A fitted model's guesses for materials that may not exist (not first-principles results).

* hexagonal Ge6Bi3AuSe18 (P6_3/m): ML-r²SCAN αV/3 at room temperature 13.6 ppm/K